Q: What does ML-r2SCAN with HSE06's shift give for amorphous Nb53Zr31Ti16 oxide (remark: a learned potential made the glass; this method failed a lab check)?
A: The estimated optical band gap Eg from the Tauc plot is 4.21 eV.